Machine-learning estimates, not calculations

Ga2O3, diffusing Ag interstitials in charge state +2, β-phase by ML-HSE06 -> hopping barrier for long-range diffusion 0.33 eV